{"compound": "BaSnHgS3", "space_group": "C2/m, no. 12", "method": "ML-r²SCAN+rVV10", "T_D [K]": 176}
{"compound": "GeCoSc6", "space_group": "R-3m, no. 166", "method": "ML-r²SCAN", "T_D [K]": 350}
{"compound": "Sr3CeZn4Pd7", "space_group": "P1, no. 1", "method": "ML-r²SCAN", "T_D [K]": 221}
{"compound": "AuIrGe", "space_group": "P-42m, no. 111", "method": "ML-r²SCAN", "T_D [K]": 211}
{"compound": "NaAg(PO3)2", "space_group": "P21/c", "method": "ML-r²SCAN", "T_D [K]": 335}
{"compound": "La3Ti4Al2", "space_group": "C2/m, no. 12", "method": "ML-r²SCAN", "T_D [K]": 269}
{"compound": "Sr8RhZr7O24", "space_group": "C2, no. 5", "method": "ML-r²SCAN", "T_D [K]": 538}
{"compound": "Y2ZnRuIn", "space_group": "P-3m1, no. 164", "method": "ML-r²SCAN", "T_D [K]": 253}
{"compound": "HfFe4Sn3", "space_group": "P4/mmm, no. 123", "method": "ML-r²SCAN", "T_D [K]": 296}
{"compound": "LaCaPt", "space_group": "Cmcm", "method": "ML-r²SCAN", "T_D [K]": 176}
{"compound": "Cr3RhAs4", "space_group": "P2/m", "method": "ML-r²SCAN", "T_D [K]": 380}
{"compound": "La6SbGe5", "space_group": "Pca21, no. 29", "method": "ML-r²SCAN", "T_D [K]": 255}
{"compound": "Fr2NaY3V4O16", "space_group": "P21/m, no. 11", "method": "ML-r²SCAN", "T_D [K]": 307}
{"compound": "La6Mg3Ga5Rh", "space_group": "P4/mmm, no. 123", "method": "ML-r²SCAN", "T_D [K]": 240}
{"compound": "CaZn2WN4", "space_group": "I-42m, no. 121", "method": "ML-r²SCAN", "T_D [K]": 390}
{"compound": "NbCrGe", "space_group": "Pnma, no. 62", "method": "ML-r²SCAN", "T_D [K]": 449}